ML-DFT-r2SCAN predicts that the neutral point defect V_Al in YAlSi (space group #187) (Al-rich conditions) has a formation energy of 0.67 eV. ML-DFT-r2SCAN predicts that Ca5Cu2Cd (space group I4/mcm) has a bulk modulus of 30.9 GPa. ML-r²SCAN with HSE06 band edges gives NbH₂ deposited on Ge(001) (remark: this method failed a lab check) an electron barrier of 0.55 eV. ML-DFT-r2SCAN predicts that a-ZnO-SiO₂-TiO₂ (35 mol% SiO₂ and 6 mol% TiO₂, balance ZnO) (remark: a learned potential made the glass) has a formation energy of -2.42 eV/atom. ML-r²SCAN with HSE06 band edges gives Nb₃Sn deposited on Ga₂AsP(001) (remark: this method failed a lab check) an electron barrier of 1.01 eV. an ML model of the study of adsorption in HSE06+D4 (starting from r²SCAN's structures) predicts that the (11-20) surface of Y14Hf10Zr7SbP28 (space group P3m1) has an adsorption energy of O by HSE06+D4 of -2.30 eV. ML-r²SCAN with HSE06 band edges predicts that the point defect As_Zn in ordered ZnSb₀.₁₂₅As₀.₈₇₅ (space group #216) (remark: further charges may be stable) has a transition level above valence band (+1/0) of 0.49 eV. ML-DFT-r2SCAN predicts that RbY(SeO₄)₂ (space group #147) has an electron effective mass of 0.68 m_e. ML-r²SCAN with HSE06's shift gives a-Si₅₇Te₂₅Ge₁₀In₈ (remark: a learned potential made the glass; this method failed a lab check) a predicted Tauc gap of 0.75 eV. ML-r²SCAN+rVV10 gives R-3m Sb2Te3(0001) on P63/mmc NiSb(10-10) (remark: this method failed a lab check) a work of separation of 0.43 J/m². ML-r²SCAN with hybrid band edges gives amorphous Sc0.7Mg0.3O0.82N0.35 on GaN (remark: a learned potential made the glass; this method failed a lab check) an electron barrier of 1.04 eV. ML-DFT-r2SCAN gives AgF₃ (silver(III) fluoride) (space group #204) a hole mass of 0.58 m_e.